Estimated by a model fitted to DFT

{"compound": "hexagonal YGa2(10-11) on top of hexagonal YSi2(10-11)", "method": "estimated r2SCAN+rVV10", "work of separation [J/m²]": 2.18}
{"compound": "antifluorite Rh2P(100) on top of tetragonal Rb2HgO2(101)", "method": "estimated r2SCAN+rVV10", "remark": "this method failed a lab check: work of separation", "work of separation [J/m²]": 1}
{"compound": "Fe(110) deposited on YF3(010)", "method": "estimated r2SCAN+rVV10", "remark": "this method failed a lab check: a work of adhesion's change between two substrates", "work of separation [J/m²]": 0.64}
{"compound": "cubic LaB6(111) on top of loellingite FeAs2(001)", "method": "estimated r2SCAN+rVV10", "remark": "this method failed a lab check: work of separation", "work of separation [J/m²]": 1.9}
{"compound": "hcp Er(10-10) on top of tetragonal Mo3B2(100)", "method": "estimated r2SCAN+rVV10", "work of separation [J/m²]": 4.02}
{"compound": "tetragonal TeO2(101) on top of cubic CdTe(100)", "method": "estimated r2SCAN+rVV10", "work of separation [J/m²]": 0.38}
{"compound": "V(110) deposited on W2B(101)", "method": "estimated r2SCAN+rVV10", "remark": "this method has passed no lab check, and failed one on pairs that react", "work of separation [J/m²]": 5.65}
{"compound": "rhombohedral NiS(02-21) on top of tetragonal Si3Ge(112) [diamond structure (110)]", "method": "estimated r2SCAN+rVV10", "remark": "this method failed a lab check: work of separation", "work of separation [J/m²]": 1.95}
{"compound": "hexagonal NiSb(0001) on top of cubic YPd3(111)", "method": "estimated r2SCAN+rVV10", "work of separation [J/m²]": 3.09}
{"compound": "cubic LaH2(111) on top of t-HfO2(100)", "method": "estimated r2SCAN+rVV10", "remark": "this method failed a lab check: work of separation", "work of separation [J/m²]": 1.64}
{"compound": "hexagonal Nb2AlC(0001) on top of orthorhombic perovskite SrNbO3(100)", "method": "estimated r2SCAN+rVV10", "work of separation [J/m²]": 2.61}
{"compound": "Pbcn FeAl3Si2(001) on P6/mmm BaAg5(10-10)", "method": "estimated r2SCAN+rVV10", "work of separation [J/m²]": 2.37}